A fitted model's guesses for materials that may not exist (not first-principles results).

According to ML-r2SCAN+rVV10, K5AgTeO2 (P4/mmm) has a hole effective mass m_p* of 3.11 m_0. At the ML-r2SCAN+U level, MgZn4CoF12 (magnesium zinc cobalt fluoride) (Pm) shows a hole effective mass m_p* of 25.9 m_0. At the ML-r2SCAN+U+rVV10 level, In2UBr2Cl4 (C2/m) shows a hole effective mass m_p* of 7.3 m_0. At the ML-r2SCAN+rVV10 level, CaSiAs2S6 (C2) shows a hole effective mass m_p* of 1.60 m_0. According to ML-r2SCAN+rVV10, N8H4O4Sn (C2) has a hole effective mass m_p* of 6.9 m_0. At the ML-r2SCAN+U level, Ti3SrSb2(CO4)6 (R3) shows a hole effective mass m_p* of 10.6 m_0. According to ML-r2SCAN+rVV10, C6H6S2O5 (P-1) has a hole effective mass m_p* of 5.1 m_0. At the ML-r2SCAN level, ZnAg2PdF6 (zinc silver palladium fluoride) (C2/m) shows a hole effective mass m_p* of 4.3 m_0. According to ML-r2SCAN+rVV10, Cs3NbCl7 (cesium niobium chloride) (P4/mbm) has a hole effective mass m_p* of 17.2 m_0. According to ML-r2SCAN+rVV10, C3H13I2N3OPt (P-1) has a hole effective mass m_p* of 2.82 m_0. According to ML-r2SCAN+rVV10, FrAg2Sc3Se6 (P-43n) has a hole effective mass m_p* of 0.65 m_0. At the ML-r2SCAN+U level, Sr6VO8 (strontium vanadium oxide) (Fm-3m) shows a hole effective mass m_p* of 5.8 m_0.